Th₂As₂S (space group Pnma) / ML-r²SCAN+rVV10 / crystallographic density Dx: 8.50 g/cm^3